Read every value below as a machine-learned estimate of what the stated method would give, not as a calculation or measurement. Some random noise has been added.

Result for Fe occupying one Si site immediately neighbouring the Cl interstitial in SiC (P63mc), ML-predicted HSE06 level, pair stabilization energy (energy saved by combining two neutral defects into a neutral complex): 3.1 eV.
The ML-predicted HSE06 value of the association energy (energy released on pairing, with all species neutral) for a single Pt interstitial and interstitial Ta side by side in zinc-blende BAs is about 1.7 eV.
Using ML-predicted HSE06, we find that the pair dissociation energy (energy needed to split the neutral pair into isolated neutral defects) for the nearest-neighbour pair of interstitial F and Te occupying one O site in ZrO2 (P21/c) is 1.4 eV.
What does ML-predicted HSE06 give for the neutral-pair binding energy (positive when the pair is more stable than its separate neutral parts) of a complex of the Sc_i defect and Fe occupying one Hf site at nearest-neighbour separation in polar orthorhombic HfO2? about 7.52 eV.
Note that the ML-predicted HSE06 complex binding energy (sum of the two neutral formation energies minus that of the neutral pair) for one Fe atom in an interstitial position immediately neighbouring the Ge-on-Ti substitution in rutile TiO2 is about 0.5 eV.
For the neutral binding energy (referenced to the two isolated neutral defects, positive if pairing is favoured) of the Pd-on-Al substitution and the vanadium interstitial on neighbouring sites in α-Al2O3, ML-predicted HSE06 yields 3.83 eV.
ML-predicted HSE06 predicts the binding energy (drop in energy from two distant neutral defects to one neutral pair) for substitutional Nb on the W site and Zn at an interstitial site on neighbouring sites in bulk 2H-WS2 to be about 1.7 eV.
The ML-predicted HSE06 result for the neutral-state binding energy of a pair of adjacent defects in bulk hexagonal BN comprising one Ga atom in place of a host B atom and interstitial Al is about 2.4 eV.
For the W-on-Ca substitution immediately neighbouring the Sn-on-Ca substitution in CaF2 (Fm-3m), we find the ML-predicted HSE06 neutral-state binding energy to be 1.75 eV.
Within the ML-predicted HSE06 approximation, the pair binding strength (energy by which the neutral pair lies below its separate neutral constituents) for the first-neighbour pair formed by B at a site normally held by Cu and a single Cu interstitial in cuprite Cu2O takes the value 1.58 eV.
The predicted binding energy (cost of moving the two defects far apart, all species neutral) for a single Bi atom replacing N in the first coordination shell of C occupying one N site in BN (F-43m), using ML-predicted HSE06, is about 2.4 eV.
